A machine-learned model estimated all of the following values to approximate the stated functional; they are not calculations or measurements. Some random noise has been added.

The short answer is that the ML-r2SCAN+rVV10 work of adhesion (energy per area to part the interface into relaxed surfaces, leaving the impurity where the energy is lower) for the Mo(110)/bixbyite-type Sc₂O₃(110) boundary decorated with fluorine at 1/3 monolayer coverage (remark: this method failed a lab check: a work of adhesion's change between two substrates) is 1.7 J m-2.
What does ML-r²SCAN give for the segregation energy per dopant atom of arsenic on the Si sublattice placed at the La-on-SiGe(100) interface (remark: an idealized interface)? -1.3 eV.
Next is the C_i defect trapped by the dopant-decorated vacancy Se2V in diamond-cubic germanium (#227), where ML-HSE puts the attachment energy (one extra neutral interstitial joining a neutral cluster, positive if bound) at 1.9 eV.
Based on ML-HSE, the stepwise interstitial binding energy for the N_i defect added to a dopant-vacancy complex of composition B4V in diamond cubic Si (remark: all defects neutral) is estimated at 2.2 eV.
The value we adopt for the ML-r2SCAN+rVV10 relaxed work of adhesion of a layer of Ru(0001) on a substrate of CuAl2-type Ni₂B(101) with an amount of zirconium equivalent to 0.20 ML sandwiched between them (remark: this method has passed no lab check, and failed one on pairs that react) is 4.2 J m-2.
The entry for Mg on Ge's site next to Ni on Si's site in zinc-blende SiGe (F-43m, an ordered alloy) records the ML-HSE binding energy (positive if they attract) (between neutral defects) as 1.1 eV.
Question: For nickel on the germanium site paired with gold on the germanium site in zinc-blende Si0.5Ge0.5 (F-43m, ordered alloy structure), what is the binding energy Eb (neutral defects, positive means attraction) in ML-HSE? Answer: 0.3 eV.
In ML-HSE, the E$_{bind}$ for neutral pair from neutral constituents (positive if bound) associated with Mg at a substitutional site next to Li at a substitutional site (Mg$_{Ge}$–Li$_{Ge}$) in diamond-cubic Ge (#227) is 1.8 eV.
Using ML-HSE, we find that the binding energy (positive if they attract) (between neutral defects) for a substitutional Ni atom neighboring interstitial Pd in diamond cubic silicon (Fd-3m) is about 1.7 eV.
In the ML-HSE description of 1L MoS₂ with barium substituting for Mo sitting right next to the Br_S substitutional defect, the binding energy (separated minus paired, all defects neutral) is about 3.4 eV.
